| compound | space group | theory | ε_s |
|---|---|---|---|
| Mg2Mn(OH)6 | P21/c | ML-r2SCAN+U, with HSE06's ε∞ | 8.0 |
| TiGa2SnN4 | Pc | ML-r2SCANh | 15.5 |
| NaZnMoO4(OH) | Pnma | ML-r2SCAN | 9.2 |
| K3TaSe4 | P-43m | ML-r2SCAN and r2SCAN+rVV10 | 5.62 |